BiAg₂Cs₄Sb (space group Amm2), silicon replacing cesium by ML-DD-RSH-CAM (remark: further charges may be stable) → (0/1+) level relative to the valence band maximum 1.5 eV